Estimates, from a fitted model

compound | ML-estimated static dielectric constant
MnMgO2 is 12.6
Cu2PtO4 is 9.8
Ba2DyNbCe0.0171Gd0.0009O6.04 is 41.2
CuCo2(PO4)2 is 7.6
Sr4PrB3O10 is 11.1
AgH is 16.7
As2PtS7 is 12.1
NdRuTaO6 is 25.8
HfCS4 is 9.9
Pr3EuSc4O12 is 24.8
SmTaS4 (I4_1/amd, #141) is 18.9
La2CoBO6 is 17.3
Na4Tc2S2H4O17 is 6.0
Mg1.205Ga0.35Fe1.205O4 is 16.6
Li4Nb2Zn2C2O13 is 12.2
CaNbAlO5 is 31.4